{"formula": "interface of In0.1875Al0.8125As with In0.125Al0.0625Ga0.8125As, pseudomorphic on GaAs(001)", "xc": "ML-HSE06 + SOC", "remark": "this method failed a lab check", "CBM of In0.125Al0.0625Ga0.8125As relative to In0.1875Al0.8125As [eV]": -0.25}
{"formula": "interface of CdSe with Zn0.3125Mg0.6875Te, pseudomorphic on CdTe(001)", "xc": "ML-HSE06 + SOC", "remark": "this method failed a lab check", "CBM of Zn0.3125Mg0.6875Te relative to CdSe [eV]": 1.43}
{"formula": "interface of In0.5625Al0.0625Ga0.375As with AlAs, pseudomorphic on In0.875Al0.125As(110)", "xc": "ML-HSE06 + SOC", "remark": "this method failed a lab check", "CBM of AlAs relative to In0.5625Al0.0625Ga0.375As [eV]": 0.78}
{"formula": "interface of Al0.875Ga0.125As0.875P0.125 with AlAs0.8125Sb0.1875, pseudomorphic on GaAs(001)", "xc": "ML-HSE06 + SOC", "remark": "this method failed a lab check", "CBM of AlAs0.8125Sb0.1875 relative to Al0.875Ga0.125As0.875P0.125 [eV]": -0.07}
{"formula": "Hg0.3125Zn0.5625Cd0.125S/Ge0.875Sn0.125 on Ge(001)", "xc": "ML-HSE06 + SOC", "remark": "this method failed a lab check", "CBM of Ge0.875Sn0.125 relative to Hg0.3125Zn0.5625Cd0.125S [eV]": 0.32}
{"formula": "interface of GaP with Ge0.875Sn0.125, pseudomorphic on Ge(110)", "xc": "ML-HSE06 + SOC", "remark": "this method failed a lab check", "CBM of Ge0.875Sn0.125 relative to GaP [eV]": -0.28}
{"formula": "interface of In0.25Ga0.75As with In0.25Al0.75P, pseudomorphic on GaAs(001)", "xc": "ML-HSE06 + SOC", "remark": "this method failed a lab check", "CBM of In0.25Al0.75P relative to In0.25Ga0.75As [eV]": 0.18}
{"formula": "Al0.5625Ga0.4375N/In0.1875Al0.125Ga0.6875N on GaN(0001)", "xc": "ML-HSE06 + SOC", "remark": "this method failed a lab check", "CBM of In0.1875Al0.125Ga0.6875N relative to Al0.5625Ga0.4375N [eV]": -1.04}